Surrogate-model predictions

The nearest-neighbour configuration of an interstitial Cu atom and one Si atom in place of a host Ge atom in quartz-type GeO2 was studied in ML-predicted HSE06, where its binding energy (attraction positive) for Si_Ge(0) + Cu_i(+2) → Si_Ge–Cu_i(+2) equals 0.03 eV.

Ge on Y's site next to In on Y's site in C-type Y2O3 was studied in surrogate HSE06, where its binding energy (positive if they attract) (Ge_Y(-2) + In_Y(-1) → Ge_Y–In_Y(-3)) equals 0.28 eV.

The Cl_C-H_i complex in 3C-SiC [F-43m] was studied in estimated HSE06 (remark: shallow levels aren't counted), where its E(+4/+2) − E_VBM equals 0.15 eV.

In on the Zr site paired with a N_i interstitial in monoclinic ZrO2 was studied in ML-predicted HSE06, where its neutral binding energy equals 2.46 eV.

The Ta-on-Hf substitution next to a single Be atom replacing Hf in monoclinic HfO2 [P21/c] was studied in ML-predicted HSE06, where its binding energy (positive if they attract) (Be_Hf(+1) + Ta_Hf(+1) → Be_Hf–Ta_Hf(+2)) equals 0.11 eV.

Within ML-predicted HSE06, Li on Al's site next to interstitial Li in sapphire (Al2O3) is found to have a binding energy (positive if they attract) (between neutral defects) of 7.98 eV.

Within ML-HSE06, the P_Si-Fe_i complex in c-Si is found to have a binding energy (positive if they attract) (between neutral defects) of 0.01 eV.

C on Ga's site next to In on Ga's site in β-Ga2O3 [C2/m] was studied in estimated HSE06 (remark: shallow levels aren't counted), where its (+2/+1) level measured from the valence band maximum equals 0.43 eV.

The C interstitial as a nearest neighbour of an extra Cu atom between lattice sites in wurtzite GaN was studied in ML-estimated HSE06 (remark: shallow levels aren't counted), where its ε(+3/+2) measured down from the conduction band edge equals 2.61 eV.

Boron substituting for zirconium paired with a vacancy on the oxygen site in HfZrO4 [Pc] (an ordered alloy) was studied in surrogate HSE06, where its binding energy of the neutral pair equals 3.78 eV.

Within ML-estimated HSE06, a silicon atom occupying a nitrogen site beside sodium on the silicon site in beta-Si3N4 is found to have a charge-conserving binding energy for Na_Si(-3) + Si_N(-1) → Na_Si–Si_N(-4) of -0.62 eV.

A complex of Nb at a Mo site and a W_Mo substitution in 2H-MoS2 [P63/mmc] was studied in ML-HSE06, where its neutral-state association energy equals -0.13 eV.

Within surrogate HSE06, an extra, interstitial manganese atom beside zirconium replacing a gallium atom in zinc-blende GaAs [F-43m] is found to have an energy lowering upon pairing, Zr_Ga(+1) + Mn_i(0) + e⁻ → Zr_Ga–Mn_i(0) of 0.31 eV.

Within ML-predicted HSE06, C on O's site next to Ca on Si's site in α-quartz SiO2 is found to have a binding energy (Fermi level at the conduction band's bottom) of -2.77 eV.

Within surrogate HSE06, Lu occupying one Sn site immediately neighbouring Al occupying one Sn site in litharge-type SnO is found to have a fixed-charge binding energy (q = 0) of 0.37 eV.